Estimates, from a fitted model

# ML-estimated direct bandgap [eV]; ML-estimated Debye temperature [K]; ML-estimated melting temperature [kelvin]
Ba<sub>3</sub>Ag<sub>2</sub>Sn<sub>2</sub>Se<sub>8</sub> | 1.77 188 1205
Li$_{3}$Sb$_{2}$Sm | 1.27 293 1430
Ba<sub>2</sub>SrF<sub>6</sub> | 11.02 303 1579
Tl<sub>2</sub>Te<sub>2</sub>Se<sub>7</sub> | 1.23 144 682
Fe<sub>1.94</sub>Cr<sub>0.06</sub>O<sub>3</sub> | 2.05 581 1753
La<sub>0.68</sub>Bi<sub>1.32</sub>S<sub>3</sub> | 1.53 230 1332
Cd<sub>0.74</sub>Zn<sub>0.26</sub>O | 2.16 348 1557
Mg<sub>4</sub>O<sub>3</sub> | 4.89 779 2192